Properties predicted by machine learning for known or invented materials:

ML-r²SCAN+rVV10 gives amorphous Al82Si7W7B4 oxide (remark: a learned potential made the glass) a mass density of 3.5 g/cm³.
ML-r2SCAN gives amorphous Co₀.₄₈Ru₀.₀₉P₀.₄₃ (remark: a learned potential made the glass; the modulus is about 15% above a fully relaxed glass's) a Young's modulus E of 166 GPa.
ML-r²SCAN with HSE06 band edges predicts that O_F in barium zinc fluoride (BaZnF₄) (space group Cmc2₁, no. 36) (remark: further charges may be stable) has a (0/-1) charge transition level above the VBM of 2.9 eV.
ML-r2SCAN gives C₁₂H₈CdI₂N₂ (space group C2/c, no. 15) (temp. 300 K) a κ_L (isotopically pure) of 1.1 W m-1 K-1.
ML-r2SCAN gives crystalline TiC on an a-HfSiO₄ substrate (remark: a learned potential made the glass) an unrelaxed W_sep of 1.0 J/m^2.
ML-r²SCAN with HSE06 band edges predicts that Cuᵢ in AmAlRa₂O₅ (space group P2₁, no. 4) (remark: further charges may be stable) has a (0/-1) charge transition level above the VBM of 2.6 eV.
ML-r2SCAN gives Pr5Hf2Nb4Si3C4 (space group P-6m2) a rigidity modulus of 63 GPa.
ML-r2SCAN gives Lu₃Gd₅O₁₂ (space group R3̄, no. 148) an estimated electronic band gap of 4.0 eV.
ML-r2SCAN predicts that CaTc₃ (space group P6₃/mmc, no. 194) has a bulk elastic modulus of 140 GPa.
ML-r2SCAN gives one palladium and one platinum atom with their lattice sites swapped in Si₈Te₈Pd₁₃Pt (space group P6̄2m, no. 189) (charge: 0) an energy cost of swapping two nearby atoms of 0.2 eV.
ML-r2SCAN predicts that Y2Sc3Si2Ni7 (space group F-43m) has a bulk elastic modulus of 128 GPa.
ML-r2SCAN predicts that NiBe₅Te₆ (space group P1̄, no. 2) has a formation energy from the elements of -0.4 eV per atom.